These calculated values have been blurred a little, so none is exact

{"formula": "ordered zincblende SiGe", "case": "W hopping between interstitial positions, charge state 0", "xc": "approximate r²SCAN", "remark": "At the highest saddle the closed shell isn't the lowest electronic state; If the spin changes on the way, to 2 unpaired electrons, the barrier in r2SCAN could be as low as 2.16 eV; If the spin changes on the way, to 2 unpaired electrons, the barrier in HSE06 could be as low as 2.18 eV; If the spin changes on the way, to 4 unpaired electrons, the barrier in r2SCAN in the smaller cell could be as low as 2.20 eV", "energy barrier for three-dimensional migration [eV]": 2.64}
{"formula": "GeO2", "sg": "P3121", "case": "La migration by the interstitial mechanism, α-quartz, charge +3", "xc": "approximate r²SCAN", "migration energy along [0 0 1] [eV]": 0.35}
{"formula": "HfO2", "sg": "P21/c", "case": "In migration by the vacancy mechanism, monoclinic, on Hf's site, paired with a vacancy of Hf, charge -5", "xc": "approximate HSE", "remark": "The guest and the vacancy have formal charges of one sign, so they may repel, and be kept together only by the definition", "migration energy along [0 0 1] [eV]": 2.95}
{"formula": "orthorhombic yttrium fluoride", "case": "O hopping between interstitial positions, charge state -2", "xc": "approximate r²SCAN", "migration barrier in the (1 0 0) plane [eV]": 0.64}
{"formula": "garnet YAG", "case": "Li hopping between interstitial positions, charge state +1", "xc": "approximate HSE", "energy barrier for three-dimensional migration [eV]": 0.3}
{"formula": "bulk 2H-tungsten disulfide", "case": "Ar hopping between interstitial positions, charge state 0", "xc": "approximate r²SCAN", "remark": "r2SCAN's barrier changed by -0.38 eV from the smaller supercell to the larger, so it may not be converged in the cell's size", "migration barrier in the (0 0 1) plane [eV]": 1.73}
{"formula": "β-silicon nitride", "case": "vacancy-mediated O diffusion on the N sublattice, charge state +2", "xc": "approximate r²SCAN", "remark": "At the highest saddle the closed shell isn't the lowest electronic state", "migration energy along [0 0 1] [eV]": 5.1}
{"formula": "BAs", "sg": "F-43m", "case": "Si migration by the interstitial mechanism, zinc-blende, charge +2", "xc": "approximate r²SCAN", "remark": "In r2SCAN a form with the displaced host atom further from the guest, or the host further rearranged, lies up to 0.8 eV below the lowest compact form", "energy barrier for three-dimensional migration [eV]": 1.54}